a-Pr0.7Zr0.3ON0.43 gate dielectric on 4H-SiC by ML-r²SCAN with hybrid band edges (remark: a learned potential made the glass; this method failed a lab check; 4f levels left out) → electron injection barrier -0.19 eV
Pd(111)/KTaO3(110) (cubic perovskite structure) interface by ML-r²SCAN+rVV10 with HSE06 band edges → n-type Schottky barrier height 0.19 eV
Pd3Ta deposited on a-HfSiO4, with 7 O/nm² at the interface by ML-r2SCAN (remark: a learned potential made the glass; this method failed a lab check) → effective gate work function φm,eff 5.60 eV
ZnS0.25Se0.4375Te0.3125/Si0.28125Ge0.71875 on GaAs(110) by ML-HSE06 with spin–orbit coupling (remark: this method failed a lab check) → ΔEc (Si0.28125Ge0.71875 relative to ZnS0.25Se0.4375Te0.3125) -0.15 eV
LaV4Bi2Se2O18 (P21/c), (1 0 0)-oriented surface by ML-r2SCAN → surface energy σ 0.42 J m-2
PtSb(10-10) [P63/mmc] on top of AlAs(100) [F-43m] by ML-r²SCAN+rVV10 with HSE06 band edges (remark: this method failed a lab check) → n-type Schottky barrier height 1.04 eV
CsLa6Li14 (P4/mmm) by ML-r2SCAN → bulk elastic modulus 14.4 GPa
crystalline WAuN2 deposited on a-Al2O3 by ML-r2SCAN (remark: a learned potential made the glass) → unrelaxed W_sep 1.29 J m-2
Sr5Al2Te6 (Pnma), O_{Te} center by ML-r²SCAN+rVV10 with HSE06 band edges (remark: further charges may be stable) → (0/-1) defect level above the top of the valence band 1.42 eV
Pd7CuSe2 (I4/mmm) by ML-r2SCAN → estimated bandgap 0.00 eV
CaPbTe2 (P-62m) by ML-HSE06 → estimated bandgap 1.74 eV
LiWO2(BO3) (P21/c) by ML-r2SCAN (remark: without LO-TO splitting) → highest-frequency Γ mode without LO–TO splitting 1349 cm-1
Li9Si5Ag14Rh10 (Cm), (1 0 0)-oriented surface by ML-PBEsol → surface energy σ 1.07 J m-2
ZrN(100) [Fm-3m] on top of GeO2(100) [P42/mnm] by ML-r²SCAN+rVV10 with HSE06 band edges (remark: this method failed a lab check) → n-type Schottky barrier height -0.11 eV
Ga7AlSb8 (P321), Sn on Sb's site by an ML model of the study of a defect (r²SCAN+rVV10, against HSE06's band edges) (remark: further charges may be stable) → defect formation energy at mid-gap under the most favorable growth conditions 0.15 eV
Os3Se4 (Fd-3m), (1 1 1)-oriented surface by ML-r2SCAN → r2SCAN-calculated sulfur adsorption energy ΔE_S -0.98 eV